Surrogate-model predictions for known or invented materials

Ni4B metallic glass by ML-r2SCAN meta-GGA (remark: a learned potential made the glass) => formation energy -0.05 eV/atom
a-SiN0.111 (density 2.336 g/cm³) by ML-r²SCAN+rVV10 (remark: a learned potential made the glass) => formation energy 0.10 eV/atom
amorphous Si77C23 at 2.199 g/cm³ by ML-r²SCAN+rVV10 (remark: a learned potential made the glass) => formation energy 0.34 eV/atom
a-Sn12.9In10.2Zn8.6Al7.4O60.9 by ML-r²SCAN+rVV10 (remark: a learned potential made the glass) => formation energy -2.00 eV/atom
a-Si16.4Ca14.8Ta7.8O48.8N12.2 by ML-r²SCAN+rVV10 (remark: a learned potential made the glass) => formation energy -2.78 eV/atom
amorphous Al75Nb16Hf9 oxide by ML-r²SCAN+rVV10 (remark: a learned potential made the glass) => formation energy -3.21 eV/atom
a-Sn21.6Si7.8In2.4Zr2O66.3 by ML-r²SCAN+rVV10 (remark: a learned potential made the glass) => formation energy -2.10 eV/atom
amorphous Si54Zr46 oxynitride with 36% N by ML-r²SCAN+rVV10 (remark: a learned potential made the glass) => formation energy -2.51 eV/atom